Calculated results with some random noise added

Formula; Symmetry; Case; Functional; Remark; Result
4H-SiC; -; chlorine–carbon defect pair (Cl_C–C_Si); approximate HSE; C_Si–Cl_C can rearrange into a lower defect; binding energy (positive if they attract) (between neutral defects) 2.82 eV
h-BN; P6₃/mmc; vacancy–boron defect pair (V_N–B_N); approximate HSE; "B_N–v_N(-1) has rearranged away from the named sites; B_N–v_N(-2) has rearranged away from the named sites"; transition level above valence band (-1/-2) 5.4 eV